{"formula": "amorphous SiO2/HfO2 with an oxide layer of 50% Ho and 50% Yb", "xc": "ML-r2SCAN", "remark": "a learned potential made the glass; this method failed a lab check; the HfO2 is largely crystalline", "threshold voltage shift [V]": -0.32}
{"formula": "amorphous SiO2/HfO2 with an oxide layer of 75% Li and 25% Nb", "xc": "ML-r2SCAN", "remark": "a learned potential made the glass; this method failed a lab check; the HfO2 is largely crystalline", "threshold voltage shift [V]": -0.80}
{"formula": "(Mo,Sc)O_x-inserted amorphous SiO₂/HfO₂ (inserted cations: 75% Mo, 25% Sc)", "xc": "ML-r2SCAN", "remark": "a learned potential made the glass; this method failed a lab check; the HfO2 is largely crystalline", "threshold voltage shift [V]": -0.20}
{"formula": "(Ta,Te)O_x-inserted amorphous SiO₂/HfO₂ (inserted cations: 75% Ta, 25% Te)", "xc": "ML-r2SCAN", "remark": "a learned potential made the glass; this method failed a lab check; the HfO2 is largely crystalline", "threshold voltage shift [V]": -0.53}
{"formula": "amorphous SiO2/HfO2 with an oxide layer of 50% Ga and 50% Ho, at 10.9×10¹⁴ cations/cm²", "xc": "ML-r2SCAN", "remark": "a learned potential made the glass; this method failed a lab check; the HfO2 is largely crystalline", "threshold voltage shift [V]": -0.15}
{"formula": "(Ga,Lu)O_x-inserted amorphous SiO₂/HfO₂ (inserted cations: 75% Ga, 25% Lu)", "xc": "ML-r2SCAN", "remark": "a learned potential made the glass; this method failed a lab check; the HfO2 is largely crystalline", "threshold voltage shift [V]": 0.03}
{"formula": "(Sc,B)O_x-inserted amorphous SiO₂/HfO₂ (inserted cations: 75% Sc, 25% B)", "xc": "ML-r2SCAN", "remark": "a learned potential made the glass; this method failed a lab check; the HfO2 is largely crystalline", "threshold voltage shift [V]": -0.13}
{"formula": "amorphous SiO2/HfO2 with an oxide layer of 50% Dy and 50% Sn", "xc": "ML-r2SCAN", "remark": "a learned potential made the glass; this method failed a lab check; the HfO2 is largely crystalline", "threshold voltage shift [V]": -0.20}